Pd6Cu2Cd2BrCl5O8 in C2/m, monoclinic; ML-r2SCAN meta-GGA; static dielectric constant κ 10.5
WNaCsOF6 in Cmc21, orthorhombic; ML-r2SCAN meta-GGA; static dielectric constant κ 5.50
LiGd2AgPd2O6 in P212121; ML-r2SCAN and HSE06; static dielectric constant κ 14.6
perovskite yttrium orthoscandate; ML-r2SCAN+U, with HSE06's ε∞; static dielectric constant κ 25.7
AsON in I212121, orthorhombic; ML-r2SCAN meta-GGA; static dielectric constant κ 6.8
β-K2SO4-type thallous selenate; ML-r2SCAN meta-GGA; static dielectric constant κ 22.3
AsPSe in P21/c; ML-r2SCAN meta-GGA; static dielectric constant κ 9.0
Cs2TeCl2F4 in P-1, triclinic; ML-r2SCANh; static dielectric constant κ 6.6
InScCaSrO6 in C2/m, monoclinic; ML-r2SCAN+U and HSE06; static dielectric constant κ 19.7
WBa6Se2O15 in P-1, triclinic; ML-r2SCANh; static dielectric constant κ 19.5
WAl2O5 in P4/mmm, tetragonal; ML-r2SCAN+U and HSE06; static dielectric constant κ 15.7
AlLaBa2S5 in Cmc21, orthorhombic; ML-r2SCAN and r2SCAN+rVV10; static dielectric constant κ 12.0
Ba2OBr2 in Ibam; ML-r2SCAN and r2SCAN+rVV10; static dielectric constant κ 9.3
Zn10SiTe4Se2S6 in Imm2; ML-r2SCAN and r2SCAN+rVV10; static dielectric constant κ 9.7
FeMnBaAs2P2O14 in P-1, triclinic; ML-r2SCAN+U and HSE06; static dielectric constant κ 10.1
BiK2Cs in Fm-3m, cubic; ML-r2SCAN meta-GGA; static dielectric constant κ 16.2
V2BiYO8 in I-4m2, tetragonal; ML-r2SCAN meta-GGA; static dielectric constant κ 25.5
Mo2Ti2CsSe2O14 in P-4, tetragonal; ML-r2SCAN meta-GGA; static dielectric constant κ 14.2
TiV3O9 in P-1; ML-r2SCANh; static dielectric constant κ 21.0
Y2CaSe4 in Imma, orthorhombic; ML-r2SCAN and r2SCAN+rVV10; static dielectric constant κ 13.7
CuSmS2 in Pnma, orthorhombic; ML-r2SCAN meta-GGA; static dielectric constant κ 15.5
SnTaPrCaO7 in P21/m, monoclinic; ML-r2SCAN meta-GGA; static dielectric constant κ 25.8
CuFe2Nb2C2O13 in P-1, triclinic; ML-r2SCAN+U and HSE06; static dielectric constant κ 16.1
Ga4ThO8 in C2/c, monoclinic; ML-r2SCAN meta-GGA; static dielectric constant κ 13.1
Zn3BaO4 in Cm, monoclinic; ML-r2SCAN meta-GGA; static dielectric constant κ 12.7
Mo31VO48 in R3, rhombohedral; ML-r2SCAN+U; static dielectric constant κ 12.8
Al4CuLi3Si8O24 in P2, monoclinic; ML-r2SCAN, with HSE06's ε∞; static dielectric constant κ 8.6
calcium titanium trioxide in Cmcm, orthorhombic; ML-r2SCAN meta-GGA; static dielectric constant κ 117
yttrium oxide fluoride in R-3m, rhombohedral; ML-r2SCAN meta-GGA; static dielectric constant κ 11.9
AgAlSiTe4 in I-4; ML-r2SCAN and r2SCAN+rVV10; static dielectric constant κ 10.4
Sr3Al2As4 in C2/c; ML-r2SCANh; static dielectric constant κ 15.1
TiZr2O6 in C2/c, monoclinic; ML-PBEsol+U; static dielectric constant κ 26.3